According to ML-HSE06+SOC, the Zn$_{0.1875}$Cd$_{0.8125}$Se/In$_{0.5625}$Ga$_{0.4375}$As interface, pseudomorphic on In$_{0.75}$Al$_{0.25}$As(110) (remark: this method failed a lab check) has a conduction band offset of the second layer with respect to the first layer of -0.24 eV.